Machine-learning estimates for real and hypothetical materials

formula; method; remark; result
In0.375Ga0.625As0.4375P0.5625/Al0.4375Ga0.5625Sb heterostructure, strained to GaSb (001); ML-HSE06+SOC; this method failed a lab check; conduction-band edge of Al0.4375Ga0.5625Sb above that of In0.375Ga0.625As0.4375P0.5625 1.0 eV
In0.25Ga0.75As/GaAs0.1875Sb0.8125 on GaSb(001); ML-HSE06+SOC; this method failed a lab check; conduction-band edge of GaAs0.1875Sb0.8125 above that of In0.25Ga0.75As 0.6 eV
ZnO/Mg0.3125Cd0.25Zn0.4375O heterostructure, strained to GaN (0001); ML-HSE06+SOC; this method failed a lab check; conduction-band edge of Mg0.3125Cd0.25Zn0.4375O above that of ZnO -0.2 eV
AlAs0.125Sb0.875/In0.1875Ga0.8125As0.375Sb0.625 heterostructure, strained to GaP (001); ML-HSE06+SOC; this method failed a lab check; conduction-band edge of In0.1875Ga0.8125As0.375Sb0.625 above that of AlAs0.125Sb0.875 0.3 eV
In0.1875Ga0.8125As/AlP heterostructure, strained to Zn0.625Cd0.375Se (001); ML-HSE06+SOC; this method failed a lab check; conduction-band edge of AlP above that of In0.1875Ga0.8125As 0.0 eV
In0.5625Al0.4375P/In0.1875Ga0.8125As0.75P0.25 heterostructure, strained to In0.3125Ga0.6875As (001); ML-HSE06+SOC; this method failed a lab check; conduction-band edge of In0.1875Ga0.8125As0.75P0.25 above that of In0.5625Al0.4375P -0.4 eV
Hg0.625Zn0.375S0.1875Se0.8125/Al0.5625Ga0.4375As0.4375Sb0.5625 on InP(001); ML-HSE06+SOC; this method failed a lab check; conduction-band edge of Al0.5625Ga0.4375As0.4375Sb0.5625 above that of Hg0.625Zn0.375S0.1875Se0.8125 1.4 eV
In0.125Ga0.875As/AlAs0.9375Sb0.0625 heterostructure, strained to Ge (110); ML-HSE06+SOC; this method failed a lab check; conduction-band edge of AlAs0.9375Sb0.0625 above that of In0.125Ga0.875As 0.2 eV
GaAs/GaP heterostructure, strained to GaAs (001); ML-HSE06+SOC; this method failed a lab check; conduction-band edge of GaP above that of GaAs 0.0 eV
Zn0.4375Cd0.375Mg0.1875S0.1875Te0.8125/In0.5Al0.5As0.1875Sb0.8125 heterostructure, strained to ZnTe (001); ML-HSE06+SOC; this method failed a lab check; conduction-band edge of In0.5Al0.5As0.1875Sb0.8125 above that of Zn0.4375Cd0.375Mg0.1875S0.1875Te0.8125 0.1 eV
Cd0.75Mg0.25Se/CdS0.4375Se0.5625 heterostructure, strained to CdTe (001); ML-HSE06+SOC; this method failed a lab check; conduction-band edge of CdS0.4375Se0.5625 above that of Cd0.75Mg0.25Se -0.2 eV
GaAs0.5Sb0.5/In0.6875Ga0.3125As0.5P0.5 heterostructure, strained to InP (001); ML-HSE06+SOC; this method failed a lab check; conduction-band edge of In0.6875Ga0.3125As0.5P0.5 above that of GaAs0.5Sb0.5 -0.3 eV
In0.1875Ga0.8125As/In0.125Al0.125Ga0.75P heterostructure, strained to GaAs (110); ML-HSE06+SOC; this method failed a lab check; conduction-band edge of In0.125Al0.125Ga0.75P above that of In0.1875Ga0.8125As 0.4 eV
In0.0625Al0.9375As0.625Sb0.375/Cd0.0625Mg0.9375S0.8125Te0.1875 heterostructure, strained to InP (001); ML-HSE06+SOC; this method failed a lab check; conduction-band edge of Cd0.0625Mg0.9375S0.8125Te0.1875 above that of In0.0625Al0.9375As0.625Sb0.375 0.0 eV
In0.6875Ga0.3125As/In0.5Al0.5As0.0625P0.9375 on GaP(110); ML-HSE06+SOC; this method failed a lab check; conduction-band edge of In0.5Al0.5As0.0625P0.9375 above that of In0.6875Ga0.3125As 0.4 eV
CdTe/Hg0.625Cd0.375Te on InSb(110); ML-HSE06+SOC; this method failed a lab check; conduction-band edge of Hg0.625Cd0.375Te above that of CdTe -0.8 eV